Estimates, from a fitted model

# ML-estimated formation enthalpy per atom [eV atom⁻¹]; ML-estimated average atomic volume [Å³]; ML-estimated total thermal conductivity [W/(cm K)]
Ti4Si: -0.43, 16.27, 0.128
CuGeF6: -2.4, 12.22, 0.0321
CoAg2SnS4: -0.40, 22.2, 0.0093
Ga4Fe2Pd3Au: -0.41, 14.55, 0.133
O0.06B4.162C: -0.16, 7.54, 0.89
AlH3S3: -0.58, 18.22, 0.0243
La5GaSn3Pb2: -0.8, 30.8, 0.0161
Pb2Ru: 0.10, 21.8, 0.095
Pd5S4: -0.37, 16.70, 0.087
BiAg3S3: -0.21, 22.1, 0.00284
LaAg3RhF9: -2.3, 14.55, 0.0065
cesium tetrabromopalladate(II) (Cs2PdBr4): -1.4, 41.8, 0.0079
LiAlH2CO5: -2.1, 9.32, 0.0228
ZrGeCo2: -0.60, 13.71, 0.177
F5Ga: -1.9, 13.07, 0.0282
BaNiGe3: -0.51, 20.3, 0.273
CsPr4Al2HO10: -3.3, 13.65, 0.0176
CaGe4: -0.28, 21.2, 0.147
Cs2KNdCl6: -2.5, 35.6, 0.0071
Ni0.08Bi0.92: 0.01, 30.8, 0.069
BaTlBO3: -2.4, 17.56, 0.0131
CsInAuBr7: -0.9, 34.9, 0.00391
SbW3: 0.24, 16.63, 0.160
Lu4Zr3O12: -3.9, 12.67, 0.0222